# Values estimated by a neural network for real and hypothetical materials (not calculations)

Compound, Functional, Contact potential Vc [eV]
"P42/mnm TaO2(100) on P4/mcc NbTe4(100), fit 3", ML-r2SCAN+rVV10, -0.3
I4/mmm TaNi2(110) on Cmmm Nb5B6(010), ML-r2SCAN+rVV10, 0.6
P63/mmc PtSn(10-10) on Pnma ZrGe(110), ML-r2SCAN+rVV10, 0.6
orthorhombic Mo2C(010) grown on hexagonal NbSi2(10-10), ML-r2SCAN+rVV10, 0.5
cubic LaSn3(111) grown on α-W(110), ML-r2SCAN+rVV10, -1.0
P42/mnm RuO2(110) on Pm-3m HfRu(110), ML-r2SCAN+rVV10, 1.2
hexagonal LiPd(0001) grown on hexagonal TaSi2(0001), ML-r2SCAN+rVV10, 0.9
orthorhombic Nb2B3(111) grown on cubic VN(100), ML-r2SCAN+rVV10, 0.6
I41md NbAs(001) on Pm-3m LaB6(111), ML-r2SCAN+rVV10, 0.2
"Fd-3m YPt2(111) on Fm-3m Cu(111), fit 2", ML-r2SCAN+rVV10, -0.5
cubic CoGa(110) grown on tetragonal TaP(001), ML-r2SCAN+rVV10, 0.5
P213 PdGa(110) on I4/mmm TiAl3(101), ML-r2SCAN+rVV10, 0.2
monoclinic Pt3Si(11-1) grown on hexagonal C(0001), ML-r2SCAN+rVV10, 1.0
bct In(110) grown on orthorhombic CrB(111), ML-r2SCAN+rVV10, -1.0
CsCl-type TiRe(100) grown on orthorhombic V3B4(001), ML-r2SCAN+rVV10, 0.5
cubic Fe4N(100) grown on pyrite CuS2(100), ML-r2SCAN+rVV10, -1.1
trigonal Co2AlSi2(0001) grown on cubic NiAl(110), ML-r2SCAN+rVV10, 0.1
P63/mmc Co(10-11) on I4/mcm CuAl2(110), ML-r2SCAN+rVV10, 0.4
P63/mmc Zr(0001) on P4/mmm SrNb4O6(001), ML-r2SCAN+rVV10, 1.3
I4/mcm Ta2Ni(110) on Fm-3m TaN(100), ML-r2SCAN+rVV10, 0.8
Fd-3m SrPd2(100) on I41/amd Sn(110), ML-r2SCAN+rVV10, -0.8
"tetragonal TiAl(110) grown on cubic MgPd(100), fit 2", ML-r2SCAN+rVV10, -0.5
orthorhombic Ni2Si(001) grown on cubic ScS(100), ML-r2SCAN+rVV10, 2.0
Fd-3m NdPt2(111) on Im-3m Mo(100), ML-r2SCAN+rVV10, 0.1